BiGaO6Te (P4_2nm)
functional: ML-r2SCAN+U
effective mass of holes: 1.31 m_e

Ca5SeTe4 (C2)
functional: ML-r2SCAN+rVV10
effective mass of holes: 0.64 m_e

Cl8Cs5Li3 (R-3m)
functional: ML-r2SCAN+rVV10
effective mass of holes: 4.1 m_e

Li2ZrSb2Se6 (C2/m)
functional: ML-r2SCAN+rVV10
effective mass of holes: 0.306 m_e